Task: estimate the ML-r2SCAN+U result for the (0 0 1) face of rubidium strontium neptunium oxide (Rb2Sr2NpO6) in #12.
Answer: surface energy σ 0.4 J/m^2

Q: What does ML-r2SCAN+rVV10 give for amorphous Hf47Y45Mn8 oxide (remark: a learned potential made the glass)?
A: The volumetric mass density is 7.2 g/cm3.

Task: estimate the ML-HSE result for lead magnesium oxide (PbMg7O8) in #8.
Answer: formation energy from the elements -2.5 eV atom⁻¹

Q: What does ML-r2SCAN+rVV10 give for rubidium lanthanum plutonium sulfide (Rb3LaPu2S6) in #12 (remark: without LO-TO splitting)?
A: The ω_max(Γ) is 266 cm^-1.

Q: What does ML-r²SCAN give for Be5HgCl3F9 in P-1?
A: The compression modulus is 17 GPa.

Task: estimate the ML-r2SCAN+rVV10 result for Sr4PS2 in Cmcm (remark: without LO-TO splitting).
Answer: ω_max(Γ) 291 cm^-1

Task: estimate the ML-RPBE result for the (101) surface of Pt4Cu5Al in P-1.
Answer: adsorption energy of atomic hydrogen at the GGA-RPBE level -0.3 eV

Task: estimate the ML-r²SCAN result for indium gallium rhodium sulfide (InGaRh2S6) in #31.
Answer: compression modulus 58 GPa

Task: estimate the ML-r2SCAN+rVV10 result for Na6Ti2Hg3GeO12 in I-42m.
Answer: Tr(κ_L)/3 of the isotopically pure material at 300 K (BTE, r2SCAN functional) 1.6 W m⁻¹ K⁻¹

Q: What does ML-r2SCAN+rVV10 with HSE06 band edges give for a Cu3Au(111) coating on rock salt-structured LiCl(110)?
A: The Schottky barrier height for electrons is 4.1 eV.

Task: estimate the ML-r²SCAN result for Ti17CrSi17 in P-6.
Answer: shear modulus μ 103 GPa

Task: estimate the ML-r2SCAN+rVV10 with HSE06 band edges result for Pna2_1 CdP2(100)/I-4 InPS4(100).
Answer: VBM of CdP2 relative to InPS4 1.6 eV